## orthorhombic Ti$_{2}$NbSnC (Cmcm)
ML-r2SCAN results
bulk resistivity at room temperature: 33.8 μΩ cm

## hexagonal TeGaAu (P6$_{3}$/mmc)
ML-PBEsol + SOC results
bulk resistivity at room temperature: 42.4 μΩ cm

## cubic Sr$_{2}$Al$_{3}$Zn$_{2}$Au$_{9}$ (Fm$\bar{3}$m)
ML-r2SCAN results
bulk resistivity at room temperature: 32.4 μΩ cm

## rhombohedral Li$_{2}$Hf$_{6}$N$_{7}$ (R$\bar{3}$m)
ML-PBEsol results
bulk resistivity at room temperature: 32.5 μΩ cm

## Ba15Ca2P3Pd3Au3 (P-4m2)
ML-r2SCAN results
bulk resistivity at room temperature: 112 μΩ cm

## cubic Na$_{15}$Pd$_{4}$ (I$\bar{4}$3d)
ML-r2SCAN results
bulk resistivity at room temperature: 30.6 μΩ cm

## monoclinic La$_{5}$Tl$_{2}$N$_{6}$ (C2/m)
ML-r2SCAN results
bulk resistivity at room temperature: 138 μΩ cm

## tetragonal MnAg$_{2}$ (I4/mmm)
ML-PBEsol results
bulk resistivity at room temperature: 4.03 μΩ cm

## HoRh (Pnma)
ML-r2SCAN results
bulk resistivity at room temperature: 28.4 μΩ cm

## hexagonal HfN (P6$_{3}$/mmc)
ML-r2SCAN results
bulk resistivity at room temperature: 30.8 μΩ cm

## cubic Lu$_{4}$NiRh$_{12}$ (Im$\bar{3}$m)
ML-r2SCAN results
bulk resistivity at room temperature: 26.6 μΩ cm

## orthorhombic YScSi$_{2}$ (Amm2)
ML-PBEsol results
bulk resistivity at room temperature: 25.3 μΩ cm

## Ir5Si6Bi (I4mm)
ML-r2SCAN results
bulk resistivity at room temperature: 37.4 μΩ cm

## orthorhombic Tb$_{15}$YScTl$_{9}$ (Amm2)
ML-r2SCAN results
bulk resistivity at room temperature: 164 μΩ cm

## tetragonal ThIrSi$_{3}$ (I4mm)
ML-r2SCAN results
bulk resistivity at room temperature: 31.9 μΩ cm

## LaNi (Pnma)
ML-r2SCAN results
bulk resistivity at room temperature: 80 μΩ cm

## As4PdNi (I422)
ML-PBEsol results
bulk resistivity at room temperature: 32.4 μΩ cm

## rhombohedral Al$_{3}$Ga$_{6}$B$_{3}$C$_{4}$ (R$\bar{3}$m)
ML-PBEsol results
bulk resistivity at room temperature: 20.6 μΩ cm

## triclinic Pd$_{8}$GaSe$_{2}$ (P$\bar{1}$)
ML-PBEsol + SOC results
bulk resistivity at room temperature: 58 μΩ cm

## monoclinic In$_{2}$Ti$_{6}$N$_{7}$ (C2/m)
ML-r2SCAN results
bulk resistivity at room temperature: 63 μΩ cm

## Y3Cd2 (I4/mmm)
ML-PBEsol + SOC results
bulk resistivity at room temperature: 59 μΩ cm

## In4Te3Se (Fm-3m)
ML-r2SCAN results
bulk resistivity at room temperature: 35.4 μΩ cm

## NaCl-type NpBi
ML-PBEsol results
bulk resistivity at room temperature: 34.2 μΩ cm

## Mg2ThN2 (P-3m1)
ML-r2SCAN results
bulk resistivity at room temperature: 17.6 μΩ cm

## orthorhombic BaLa$_{4}$In$_{10}$Rh$_{6}$ (Cmc2$_{1}$)
ML-PBEsol results
bulk resistivity at room temperature: 113 μΩ cm

## YTh2CN2 (P-3m1)
ML-r2SCAN results
bulk resistivity at room temperature: 30.3 μΩ cm

## cubic Laves phase EuPd$_{2}$
ML-r2SCAN results
bulk resistivity at room temperature: 19.0 μΩ cm

## orthorhombic Ag$_{5}$Au$_{6}$Al (Cmmm)
ML-r2SCAN results
bulk resistivity at room temperature: 5.9 μΩ cm

## tetragonal SrAl$_{2}$Si$_{2}$ (I4/mmm)
ML-r2SCAN results
bulk resistivity at room temperature: 38.3 μΩ cm

## hexagonal Dy$_{3}$NiZn$_{3}$Ge$_{2}$ (P$\bar{6}$2m)
ML-r2SCAN results
bulk resistivity at room temperature: 61 μΩ cm

## monoclinic SrLaZr$_{2}$In$_{2}$C$_{7}$ (P2)
ML-r2SCAN results
bulk resistivity at room temperature: 52 μΩ cm

## orthorhombic CrRh$_{5}$Al$_{4}$ (Cmmm)
ML-r2SCAN results
bulk resistivity at room temperature: 24.0 μΩ cm